Estimates, from a fitted model

For each compound: ML-estimated thermal conductivity k [W/(m K)]; ML-estimated bulk modulus B [GPa]; ML-estimated ΔH_f [eV per atom]; ML-estimated highest phonon frequency [cm⁻¹]; ML-estimated shear modulus [GPa]
FeLiTe2 (R3m), 2.5 30.5 -0.52 288 14
Mn(CuSe2)2, 3.5 44.4 -0.35 259 16
Gd0.96Dy0.04In, 13 55 -0.61 143 24
Li3SiSe3 (No. 14), 1.7 30.9 -1.18 496 18
CeFe3.76Os0.24P12, 13 148 -0.64 512 120
NiSbTe, 25 86 -0.28 226 45
Zr2Sb3Ag, 12 87 -0.59 197 40
Y0.1Zr0.9O1.91, 3.0 184 -3.80 741 80